According to ML-r2SCAN with HSE06 band edges, CoSn2 on Si(001), with segregated S (remark: this method failed a lab check) has a Schottky barrier Φn of 0.51 eV.
According to ML-r2SCAN meta-GGA, NdPtAl [Pnma] has a rigidity modulus of 33.3 GPa.
At the ML-r2SCAN+rVV10 level, the CuPd (110)/Si-terminated CoSi (111) interface (remark: this method failed a lab check) shows a W_sep of 3.49 J/m2.
At the ML-HSE06, on the structure from r2SCAN+rVV10 level, UMg2Li3S6 [C2/m, No. 12] shows an optical dielectric constant ε∞ calculated with HSE06 of 5.28.
At the ML-r2SCAN meta-GGA level, copper containing dissolved oxygen at 650 kelvin shows a GB segregation free energy of -0.83 eV.
According to ML-r2SCAN meta-GGA, Be2GeS4 [I-42m, No. 121] has a hole effective mass mh* of 0.83 m₀.
According to ML-r2SCAN+rVV10, MgCa2Na12Sb6 [R-3m, No. 166] has a hole effective mass mh* of 0.58 m₀.
According to ML-r2SCAN+rVV10 with HSE06 band edges, a rhombohedral MgPSe3 (0001)/cubic BaF2 (111) stack, coincidence cell 2 has a band offset VBM(film) − VBM(substrate) of 2.40 eV.
According to ML-r2SCAN meta-GGA, NiBi2 on AlN(000-1) has an areal energy density of the interface of 2.05 J/m2.
At the ML-r2SCAN meta-GGA level, Ag10BrCl2F7 [Iba2, No. 45] shows a hole effective mass mh* of 1.55 m₀.
According to ML-r2SCAN meta-GGA, Hf3Rb2OF12 [P2_12_12_1, No. 19] has an electron effective mass of 15.5 m₀.
At the ML-r2SCAN meta-GGA level, Ga(TeSe3)F [P-1] shows a hole effective mass mh* of 0.86 m₀.
According to ML-evGW0, Bi2GeO5 [Pnma, No. 62] has a predicted energy gap of 3.98 eV.
At the ML-r2SCAN meta-GGA level, a Nb3Al gate on a-ZrO2, with 7 O/nm² at the interface (remark: a learned potential made the glass) shows an unrelaxed W_sep of 2.86 J/m2.
At the ML-r2SCAN+rVV10 level, As5Sc23Se72 glass (remark: a learned potential made the glass) shows a tensile modulus of 27.4 GPa.
According to ML-r2SCAN+rVV10, a cubic Li2Te (111)/monoclinic BiVO4 (11-1) junction (remark: this method failed a lab check) has a W_sep of 0.80 J/m2.